This document contains no calculations or measurements, only machine-learned estimates of what each named method would give. Some random noise has been added.

Note on Crᵢ-Be_Si in Si: association energy (neutral pair from neutral constituents, positive if bound) with ML-hybrid DFT (HSE06) is 2.58 eV.
Turning to a pair made of vanadium on a lattice site and La on a lattice site in Ge (germanium), the ML-hybrid DFT (HSE06) E_bind (> 0 is attractive) for neutral pair from neutral constituents amounts to about 3.0 eV.
Based on ML-DFT (r2SCAN), the solute segregation energy (energy with the dopant at its preferred interface site less that with it in the semiconductor) for one Hf atom in an interstitial position at the buried interface of VIr-covered SiGe(100) (remark: an idealized interface) is estimated at -3.2 eV.
If ML-DFT (r2SCAN) is used for an extra Zn atom between lattice sites at the interface between PtGa2 and Si(111) (remark: an idealized interface), the resulting interface segregation energy (lowest-energy interface site minus semiconductor bulk site) is -1.2 eV.
If you need the interface segregation energy for substitutional S on the Si site where RhGe meets Si(100) (remark: an idealized interface), ML-DFT (r2SCAN) gives -1.6 eV.
Density functional theory with ML-hybrid DFT (HSE06) puts the E_b (positive = bound) for neutral defects for the (Fe_Ge + Nb_i) complex in zinc-blende Si0.5Ge0.5 (F-43m, compositionally ordered alloy) at 2.7 eV.
For the Ir(111)/ReB2(10-10) (rhenium diboride structure) interface after the addition of 1.0e15 S atoms per square centimetre (remark: this method has passed no lab check, and failed one on pairs that react), the work of separation (relaxed, with the impurity staying on whichever surface gives the lower energy) expected from ML-r2SCAN+rVV10 is 1.6 J/m^2.
With ML-DFT (r2SCAN), the work of separation (relaxed, with the impurity staying on whichever surface gives the lower energy) for Au(001) on TiN(001) (rock salt structure) with 10.0 B atoms per square nanometre between them (remark: not checked against measurements) is 1.09 J/m^2.
Density functional theory with ML-hybrid DFT (HSE06) puts the interstitial binding energy (relative to the existing neutral cluster and a distant neutral interstitial, positive if bound) for vanadium at an interstitial site bound to a vacant site bordered by three Al in substitutional positions in diamond cubic Si (Fd-3m) at 2.4 eV.
We report the ML-hybrid DFT (HSE06) complex binding energy (positive = bound) for neutral pair from neutral constituents for a defect pair of As substituting for Si and vanadium substituting for Ge in zinc blende SiGe (ordered alloy structure) as 1.7 eV.
For the W_i defect at the junction of Mo3Ge (A15) and Ge(111) (remark: an idealized interface), the segregation energy per dopant atom at the ML-DFT (r2SCAN) level of theory is -2.9 eV.
In the ML-DFT (r2SCAN) description of the CoSi/Ge(100) interface with interstitial Sc (remark: an idealized interface), the segregation energy per dopant atom is -2.66 eV.
Checked the ML-hybrid DFT (HSE06) E_bind for neutral pair from neutral constituents (energy cost of separating the pair) for Mg on Si's site next to Sn on Ge's site in zinc-blende SiGe (F-43m, an ordered alloy) and got about 0.1 eV.
